Surrogate-model predictions

Task: estimate the ML-r2SCAN+rVV10 result for the PdCoO₂ (0001) [R3̄m]/Si (111) [Fd3̄m] interface (remark: this method failed a lab check: work of separation).
Answer: interface separation energy 4.61 J m⁻²

Task: estimate the ML-r2SCAN+rVV10 result for the W₅Si₃ (110) [I4/mcm]/GaSe (0001) [P6₃/mmc] interface (remark: this method failed a lab check: work of separation).
Answer: interface separation energy 0.81 J m⁻²

Task: estimate the ML-r2SCAN+rVV10 result for the Th (100) [Fm3̄m]/Na (100) [Im3̄m] interface.
Answer: interface separation energy 0.7 J m⁻²

Task: estimate the ML-r2SCAN+rVV10 result for the Fe₃C (110) [Pnma]/NiAl (110) [Pm3̄m] interface.
Answer: interface separation energy 3.24 J m⁻²

Q: What does ML-r2SCAN+rVV10 give for the SrTe (100) [Fm3̄m]/Sr₄As₂O (001) [I4/mmm] interface?
A: The interface separation energy is 0.95 J m⁻².

Q: What does ML-r2SCAN+rVV10 give for Pa-3 RuTe2(111) on R-3m SmSI(0001)?
A: The interface separation energy is 0.22 J m⁻².

Q: What does ML-r2SCAN+rVV10 give for the HfSi₂ (010) [Cmcm]/PtSe₂ (0001) [P3̄m1] interface?
A: The interface separation energy is 1.71 J m⁻².

Q: What does ML-r2SCAN+rVV10 give for the CuAl (112̄) [C2/m]/CrSi₂ (101̄0) [P6₂22] interface (remark: this method failed a lab check: work of separation)?
A: The interface separation energy is 3.39 J m⁻².